Output of a DFT surrogate for materials that may not exist (not first-principles results)

[ML-r2SCAN] ScCo8 (I4/mmm, No. 139): wavelength of the reflectance dip = 454 nm
[ML-r2SCAN] TbEr3Fe4Si4 (Pmm2): wavelength of the reflectance dip = 482 nm
[ML-r2SCAN] Ba9Sr2CaMgSc2Rh (Pmm2, No. 25): wavelength of the reflectance dip = 465 nm
[ML-r2SCAN] LaMgGe2 (I4_1/amd, No. 141): wavelength of the reflectance dip = 482 nm
[ML-r2SCAN] Mg2Ir2Ge (P4/mbm, No. 127): wavelength of the reflectance dip = 485 nm
[ML-r2SCAN] La2LiSn (P4/mmm, No. 123): wavelength of the reflectance dip = 531 nm
[ML-r2SCAN] Ni3Mg2Sn2 (R3m, No. 160): wavelength of the reflectance dip = 477 nm
[ML-r2SCAN] SrIrAlAs2 (P4/nmm, No. 129): wavelength of the reflectance dip = 516 nm
[ML-r2SCAN] ScTa (Pmmn): wavelength of the reflectance dip = 479 nm
[ML-r2SCAN] ScYFePd (F-43m, No. 216): wavelength of the reflectance dip = 432 nm
[ML-r2SCAN] LaAu2Zn2 (I4/mmm, No. 139): wavelength of the reflectance dip = 488 nm
[ML-r2SCAN] CaLa4Mg3Rh4 (I4/m): wavelength of the reflectance dip = 542 nm
[ML-r2SCAN] InSn2Se4 (R-3m): wavelength of the reflectance dip = 542 nm
[ML-r2SCAN] Sc3HfNb2C6 (C2/m, No. 12): wavelength of the reflectance dip = 421 nm
[ML-r2SCAN] SrRe2Si2 (I4/mmm): wavelength of the reflectance dip = 569 nm
[ML-r2SCAN] Ca3ZrAl2Zn2Au (P4/nmm): wavelength of the reflectance dip = 475 nm